These calculated values have been blurred a little, so none is exact.

The predicted trap level Et − Ev (-/2-) for the Cl–vacancy complex (Cl_O–V_O) in alpha-aluminium oxide (remark: the host may rearrange around Cl_O–v_O(-1); the host may rearrange around Cl_O–v_O(-2); a lower state of Cl_O–v_O(-2) may be missing), using approximate HSE06, is about 7.65 eV.
The trap level Et − Ev (0/2-) for Zn on Ga's site next to a vacancy of As in zinc-blende GaAs (F-43m) (remark: the host may rearrange around Zn_Ga–v_As(-2)), according to approximate HSE06, is about 1.20 eV.
In approximate r2SCAN, the trap level Et − Ev (2+/0) associated with the Sn–H complex (Sn_In–H_i) in CuAu-I ordered In0.5Ga0.5As (P-4m2, ordered alloy) is 0.50 eV.
With the approximate HSE06 functional, the trap level Et − Ev (3-/4-) for the vacancy–vacancy complex (V_Hf–V_O) in ferroelectric orthorhombic hafnium dioxide (remark: v_Hf–v_O(-4) may not be converged) works out to about 5.30 eV.
Result for a vacancy of O next to a vacancy of Si in α-quartz SiO2 (P3221) (remark: a lower state of v_O–v_Si(+2) may be missing; v_O–v_Si(+2) may not be converged), approximate HSE06 level, trap level Et − Ev (2+/0): about 1.7 eV.
The short answer is that the approximate HSE06 trap level Et − Ev (2+/+) for C-site P adjacent to Si-site vanadium in 4H-silicon carbide (P63mc) is 0.49 eV.
With approximate HSE06, the trap level Et − Ev (0/-) for the Lu–vacancy complex (Lu_Hf–V_O) in monoclinic hafnium dioxide is 4.62 eV.
[approximate PBE0] The trap level Et − Ev (2+/+) for the B–Ti complex (B_Mg–Ti_Mg) in MgO (magnesia) (remark: B_Mg–Ti_Mg can rearrange into a lower defect) is 5.42 eV.
Going by approximate HSE06, the trap level Et − Ev (-/2-) for a Mo vacancy (V_Mo) in molybdenite (molybdenum(IV) sulfide) (P63/mmc) should be 0.92 eV.
This section concerns the N–O complex (N_P–O_P) in InP (indium(III) phosphide), whose trap level Et − Ev (0/-) in approximate HSE06 is 1.48 eV.
Here the trap level Et − Ev (0/2-) for F on O's site next to La on Hf's site in monoclinic HfO2 (P21/c) is given by approximate r2SCAN as 5.00 eV.
Entry for interstitial O in cubic Y2O3 (Ia-3): approximate PBE0 trap level Et − Ev (+/0) = about 1.00 eV.
